None of the values below was calculated or measured; each is a machine-learned estimate of what the named method would yield. Some random noise has been added.

At the surrogate HSE06 level, the neutral-pair binding energy (positive when the pair is more stable than its separate neutral parts) for the nearest-neighbour configuration of an extra Ni atom between lattice sites and Sn occupying one Ge site in SiGe, ordered as zinc blende (the real alloy is random) is about 0.3 eV.
We consider Cl on the O sublattice directly beside a single Al atom replacing Hf in hafnon, HfSiO4, for which the surrogate HSE06 pairing energy (isolated neutral defects minus neutral pair, positive if bound) is about 6.7 eV.
[surrogate r2SCAN] The work of adhesion (energy per area to part the interface into relaxed surfaces, leaving the impurity where the energy is lower) for the Ga(010)/TiO2(110) (rutile structure) interface after the addition of 10.5 atoms of S per square nanometre (remark: not checked against measurements) is 0.5 J/m².
The short answer is that the surrogate r2SCAN dopant segregation energy for Li at an interstitial site at the interface between Ta2C and Ge(111) (remark: an idealized interface) is -0.3 eV.
For Na(110) on Si-ended CoSi(111) (FeSi structure) with 10.6 H atoms per square nanometre trapped beneath the film (remark: not checked against measurements), surrogate r2SCAN gives the separation energy per unit area (after relaxation, impurity kept on the side that minimizes the energy) as about 1.30 J/m².
If you need the best-site segregation energy (interface minus semiconductor interior) for substitutional Bi on the Si site at the buried interface of GdSi2-covered Si(001) (remark: an idealized interface), surrogate r2SCAN gives -1.7 eV.
For the binding energy (neutral pair relative to its separate neutral parts, positive if bound) for the 1NN complex of a single Pt atom replacing Si with the Nb-on-Si substitution in HfSiO4 (I41/amd), the surrogate HSE06 value is 5.4 eV.
In this work, the capture energy (drop in energy on adding one neutral interstitial to the neutral cluster) for a single NV defect in germanium after capturing an extra B atom between lattice sites at the surrogate HSE06 level is 4.43 eV.
The relaxed adhesion energy (work per area to split the interface, minimized over which surface keeps the impurity) for Fe(110) on BaO-ended cubic perovskite-type BaTiO3(001) with 3.2e14 O atoms per square centimetre trapped beneath the film (remark: not checked against measurements), according to surrogate r2SCAN, is 0.02 J/m².
We report the surrogate r2SCAN best-site segregation energy for F at an interstitial site in the interfacial region of HfGe (FeB type)/Si(001) (remark: an idealized interface) as -2.2 eV.
The cumulative binding energy for a cluster of one In and three C substituted next to a vacancy in germanium (remark: all defects neutral), according to surrogate HSE06, is 1.10 eV.
Within the surrogate r2SCAN approximation, the segregation energy (minimum dopant energy over interface sites minus its energy within the semiconductor) for substitutional Te at the Hf5Si3 (Mn5Si3 type)/Ge(111) interface (remark: an idealized interface) takes the value -2.3 eV.
When the nearest-neighbour pair of vanadium at a site normally held by Si and Li occupying one Si site in SiGe, ordered as zinc blende (the real alloy is random) (remark: all defects neutral) is treated with surrogate HSE06, the defect-defect binding energy is about 1.11 eV.
For reference, the surrogate r2SCAN+rVV10 relaxed adhesion energy (work per area to split the interface, minimized over which surface keeps the impurity) for the Cr(110)/VC(110) (rock salt structure) interface after the addition of an amount of Mg equivalent to 0.58 ML (remark: this method has passed no lab check, and failed one on pairs that react) is 2.6 J/m2.
The surrogate r2SCAN+rVV10 relaxed work of adhesion for a layer of Sn(100) on a substrate of molybdenum disilicide-type WSi2(001) with O impurities at 7.8e14 cm⁻² sandwiched between them (remark: this method has passed no lab check, and failed one on pairs that react) is about 1.4 J/m².
Density functional theory with surrogate HSE06 puts the pairwise binding energy for the 1NN complex of Mg on the In sublattice with interstitial Al in In2O3 (Ia-3) (remark: all defects neutral) at 3.7 eV.
